Estimated by a model fitted to DFT

## HfO2 (space group Pca21), S on O's site next to interstitial C
ML-predicted HSE06 hybrid DFT results
binding energy Eb for neutral pair from neutral constituents (energy released on pairing): 0.73 eV